| Formula | Functional | Remark | Static dielectric constant |
|---|---|---|---|
| As16Ge5Te79 glass | ML-r2SCAN meta-GGA | a learned potential made the glass | 32 |